# Values estimated by a neural network

- OsNa$_2$F$_7$ (P$\bar{4}$m2): ML-r²SCAN valence-band hole effective mass 19.2 m0
- MnCaSeO$_4$ (P4/mmm): ML-r2SCAN+U estimated band-gap energy 1.75 eV
- Pu$_3$YLa$_2$Te$_3$ (I4/m): ML-PBEsol + spin-orbit coupling room-temperature resistivity 132 μΩ-cm
- V$_4$Bi$_2$O$_{13}$ (C2/c), H interstitial defect: ML-HSE06 (remark: further charges may be stable) (+/0) thermodynamic transition level above the valence band edge 2.23 eV
- Al0.4375Ga0.5625Sb/GaAs on In0.375Al0.625As(110): ML-HSE06 + spin-orbit coupling (remark: this method failed a lab check) VBO (Al$_{0.4375}$Ga$_{0.5625}$Sb − GaAs) 0.71 eV
- Al$_{0.625}$Ga$_{0.375}$As$_{0.125}$P$_{0.875}$/AlAs on GaP(001): ML-HSE06 + spin-orbit coupling (remark: this method failed a lab check) VBO (Al$_{0.625}$Ga$_{0.375}$As$_{0.125}$P$_{0.875}$ − AlAs) -0.37 eV
- amorphous Si41Ni40Mg19 oxide: ML-r2SCAN with HSE06's shift (remark: a learned potential made the glass; this method failed a lab check) estimated E$_{Tauc}$ 4.85 eV
- glassy Ga$_{23}$Ge$_{24}$Se$_{53}$: ML-HSE06 (remark: a learned potential made the glass) estimated E$_{gap}$ (excl. tail states) 2.17 eV
- Ta$_2$CN(211) (P4$_2$/mmc): ML-RPBE sulfur adsorption energy calculated with the RPBE functional -2.01 eV
- Cu$_2$BaGeSe$_4$ (P3$_1$21), Ge-site Sb: ML-HSE06 (remark: further charges may be stable) (0/-) thermodynamic transition level above the valence band edge 1.24 eV
- TaSrSbO$_6$ (P$\bar{1}$): ML-r²SCAN (remark: without LO-TO splitting) highest-frequency Γ mode without LO–TO splitting 774 cm-1
- P42/mnm MgH2(101) on Im-3m W(100): ML-r2SCAN+rVV10 (remark: this method failed a lab check) work of separation per unit area 2.87 J/m2
- Hg$_x$Cd$_{1-x}$S (x = 0.3125)/GaAs$_{1-x}$Sb$_x$ (x = 0.125) on GaAs(001): ML-HSE06 + spin-orbit coupling (remark: this method failed a lab check) CBO (GaAs$_{0.875}$Sb$_{0.125}$ − Hg$_{0.3125}$Cd$_{0.6875}$S) 0.81 eV
- Bi$_2$CsF$_7$(011) (C2/c), from the bulk band edges: ML-r²SCAN VBM depth below vacuum 7.27 eV
- I4/mmm NbPd3(112) on Fd-3m Ca2Nb2O7(110): ML-r2SCAN+rVV10 (remark: this method failed a lab check) work of separation per unit area 1.15 J/m2
- Y$_4$Ca$_3$BaS$_{10}$ (P$\bar{1}$): ML-r2SCAN+rVV10 shear modulus 34.4 GPa